Machine-learned estimates follow: all values approximate what the named method would give, and none is a calculation or measurement. Some random noise has been added.

Our ML-estimated HSE06 estimate of the complex binding energy (neutral defects, energy released on pairing) for vanadium on Si's site next to interstitial Zn in 3C-SiC (F-43m) is 1.3 eV.
For the rhodium(001)-on-scandium phosphate (100) interface carrying H at 11.4 atoms per nm² (remark: not checked against measurements), ML-estimated r2SCAN gives the film-substrate work of separation (including relaxation, with the impurity remaining on the surface where it is more stable) as 0.1 J/m2.
Next is a pair made of an aluminum interstitial defect and a missing sulfur atom in 2H-tungsten(IV) sulfide (P6_3/mmc, #194), where ML-estimated HSE06 puts the binding energy (positive if they attract) (between neutral defects) at 1.3 eV.
Note on lanthanum aluminate (101̄4) covered first with S at 9.9 atoms per nm² and then with CuPd(110) (remark: not checked against measurements): relaxed separation work with ML-estimated r2SCAN is 0.5 J/m2.
ML-estimated r2SCAN | the Ga-on-Si substitution at the interface that silicon(110) forms with Cr₃Ga (remark: an idealized interface) | segregation energy (best interface site versus semiconductor bulk, negative values favour pile-up) | about -0.8 eV
Applied to the Fe_Cd–Hfᵢ complex in cubic CdTe, ML-estimated HSE06 gives the Eb (neutral pair from neutral constituents, energy cost of separating the pair) as about 2.4 eV.
System: a vacant site bordered by one P and two Sb in substitutional positions in diamond cubic silicon (Fd-3m, No. 227); functional: ML-estimated HSE06; total neutral-cluster binding energy: 4.95 eV.
